Machine-learning estimates, not calculations

We ran surrogate HSE06 on Al at a site normally held by In paired with interstitial Be at nearest-neighbour distance in crystalline InGaZnO4, with Ga and Zn ordered in rows and found that its neutral-state association energy is 0.32 eV.
When S on N's site next to Te on N's site in wurtzite AlN is calculated with ML-HSE06, the binding energy of the pair in charge state 0 is 0.51 eV.
We ran estimated HSE06 on Be substituting for Zn with S at a site normally held by O as its nearest neighbour in wurtzite ZnO and found that its complex binding energy, Be_Zn(+1) + S_O(+2) + h⁺ → Be_Zn–S_O(+4) is 0.86 eV.
When a single Ca atom replacing Si and the Ge_Si substitutional defect side by side in α-quartz SiO2 is calculated with estimated HSE06 (remark: shallow levels aren't counted), the (0/-1) level measured from the valence band maximum is 2.53 eV.